tetragonal Nb2VIn (#123) by ML-DFT (r2SCAN) => bulk modulus 150 GPa
rhombohedral V3S2 (#167) by ML-r2SCAN+rVV10 => bulk modulus 127 GPa
tetragonal Pd2Y5 (#127) by ML-DFT (r2SCAN) => bulk modulus 60 GPa
triclinic Ag2ZrV5Te8 (#2) by ML-DFT (r2SCAN) => bulk modulus 56 GPa